Estimates for ideal, clean interfaces

compound & functional & remark & result \\
\hline
Si$_{2}$N$_{2}$O(110) covered by Zn(0001) & ML-r2SCAN+rVV10 & this method failed its lab check & work of separation (WoS) 1.21 J m⁻² \\
I4/mcm Co$_{2}$B(110) with a P4$_{2}$/mnm CrO$_{2}$(100) overlayer & ML-r2SCAN+rVV10 & - & work of interfacial separation 2.31 J m⁻² \\
P6/mmm AlB$_{2}$(0001) with an I4/m Nb$_{4}$N$_{5}$(100) overlayer & ML-r2SCAN+rVV10 & - & work of interfacial separation 2.83 J m⁻² \\
P2$_{1}$/m V$_{2}$O$_{5}$(001) with a Fd$\bar{3}$m LaRh$_{2}$(111) overlayer & ML-r2SCAN+rVV10 & this method failed a lab check: work of separation & work of interfacial separation 2.85 J m⁻² \\